Estimated by a model fitted to DFT

At the ML-estimated HSE06 level, a defect pair of a S atom occupying an O lattice site and a vanadium interstitial defect in monoclinic HfO₂ [#14] shows an association energy ((S(O)-vanadiumᵢ)[0] from S(O)[0] + vanadiumᵢ[0], > 0 is attractive) of 0.5 eV. At the estimated HSE06 level, a complex of a Zn_Al substitution and a Na atom at an interstitial site in α-Al2O3 shows a binding energy (positive if they attract) (between neutral defects) of 7.7 eV. According to estimated HSE06, the Be_Ga-Ni_i pair in beta-Ga2O3 [C2/m] has a binding energy in the neutral charge state of 3.22 eV. At the estimated HSE06 level, interstitial H with a single Y atom replacing Zn as its nearest neighbour in wurtzite ZnO [P63mc] shows a binding energy (positive if they attract) (Fermi level at the conduction band's bottom) of -0.24 eV.